Surrogate-model predictions

formula & symmetry & system & functional & remark & result \\
\hline
silicon & - & complex of Y on the Si sublattice and a vacancy left by a missing Si atom at nearest-neighbour separation & ML-HSE06 & shallow levels aren't counted & transition level above valence band (-1/-2) 1.14 eV \\
B1 MgO & - & Zr on Mg's site next to interstitial H & ML-estimated HSE06 & - & pair binding energy for a Fermi level at the valence band's top -0.82 eV \\
rutile GeO2 & - & Ge replacing an O atom paired with a Li interstitial & ML-HSE06 & - & binding energy (attraction positive) for Ge_O(-1) + Li_i(+1) → Ge_O–Li_i(0) 0.73 eV \\
HfO2 & P21/c & migration of interstitial Co, monoclinic, charge +1 & ML-predicted r2SCAN & - & migration barrier 2.99 eV \\
α-Al2O3 & - & complex of substitutional phosphorus on the oxygen sublattice and tungsten in place of one aluminum atom & ML-HSE06 & - & energy lowering upon pairing, P_O(-1) + W_Al(0) → P_O–W_Al(-1) 1.2 eV \\
bixbyite Y2O3 & - & single Fe interstitial with O at an interstitial site as its nearest neighbour & ML-HSE06 & shallow levels aren't counted & -1/-2 charge-state transition energy above the VBM 4.4 eV \\
germanium & - & F interstitial immediately neighbouring a single C interstitial & ML-estimated HSE06 & shallow levels aren't counted & 0/-1 thermodynamic level (from VBM) 0.47 eV \\
wurtzite GaN & - & nearest-neighbor pair of Ca at a Ga site and a Ba_Ga substitution & ML-predicted HSE06 & shallow levels aren't counted & (0/-1) level measured from the valence band maximum 1.06 eV \\
c-In2O3 & - & interstitial Fe and the Al-on-In substitution on neighbouring sites & estimated HSE06 & - & complex binding energy, Al_In(0) + Fe_i(+1) → Al_In–Fe_i(+1) 0.37 eV \\
hexagonal La2O3 & P-3m1 & hafnium replacing a lanthanum atom next to a nickel interstitial & ML-predicted HSE06 & - & binding energy of the neutral pair 0.6 eV \\
monoclinic ZrO2 & - & complex of a P atom occupying an O site and a F interstitial & ML-estimated HSE06 & - & binding energy of the complex formed via P_O(+5) + F_i(0) → P_O–F_i(+5) 2.11 eV \\
wurtzite AlN & - & Sc replacing an Al atom beside Be at an Al site & estimated HSE06 & - & binding energy evaluated at the valence band's top 0.12 eV \\
hafnon (HfSiO4) & - & nearest-neighbor pair of a Zr_Si substitution and substitutional Si on the O sublattice & ML-HSE06 & - & defect-pair binding energy for Si_O(+2) + Zr_Si(0) → Si_O–Zr_Si(+2) 1.41 eV \\
Hf0.5Zr0.5O2 in hafnia's polar orthorhombic form, with Hf and Zr in alternate (001) planes & - & La at a site normally held by Hf next to one Sb atom in place of a host Hf atom & surrogate HSE06 & shallow levels aren't counted & transition level for +1/0 relative to the VBM 0.63 eV \\
wurtzite ZnO & - & vacancy-mediated Nb_Zn (V_Zn partner) in the +1 charge state & ML-estimated r2SCAN & - & rate-limiting migration barrier 1.72 eV \\
SiGe, ordered as zinc blende (the real alloy is random) & - & nearest-neighbour pair of Bi occupying one Si site and the La-on-Si substitution & ML-HSE06 & shallow levels aren't counted & +2/+1 ionization level above the VBM 0.01 eV \\
C & Fd-3m & C interstitial beside substitutional Si on the C sublattice & ML-predicted HSE06 & - & binding energy (positive if they attract) (Si_C(0) + C_i(0) → Si_C–C_i(0)) 1.21 eV \\
rutile SnO2 & - & Mn on Sn's site next to S on O's site & ML-predicted HSE06 & shallow levels aren't counted & transition level above valence band (+2/0) 1.51 eV \\
h-BN & - & Mn substituting for B next to a Ta atom occupying a B site & estimated HSE06 & - & energy lowering upon pairing, Mn_B(-1) + Ta_B(+1) → Mn_B–Ta_B(0) 2.14 eV \\
zinc-blende InP & F-43m & substitutional O on the P site next to a single Cu interstitial & surrogate HSE06 & - & binding energy with pair and constituents neutral 0.67 eV \\
4H-SiC & - & interstitial La atom, q = +1 & estimated r2SCAN & - & long-range migration barrier 2.4 eV \\
beta-Ga2O3 & - & nearest-neighbor pair of a P_O substitution and magnesium replacing a gallium atom & ML-HSE06 & shallow levels aren't counted & thermodynamic +5/+4 level above the valence band 0.82 eV \\
Si2N2O & Cmc21 & interstitially diffusing Pd, q = +2, orthorhombic & ML-predicted r2SCAN & - & migration enthalpy 0.59 eV \\
α-quartz SiO2 & - & As_O-S_O pair & estimated HSE06 & shallow levels aren't counted & thermodynamic 0/-1 level above the valence band 4.19 eV \\